Q: What does ML-r2SCAN+rVV10 with HSE06 band edges give for P-3m1 SrMg2N2(0001) on P42/mnm NiF2(100), fit 3?
A: The valence offset (film less substrate) is 3.3 eV.

Task: estimate the ML-DFT (r2SCAN) result for an AgK₃S₂(022̄1) slab (space group R3̄c).
Answer: ionization energy 3.2 eV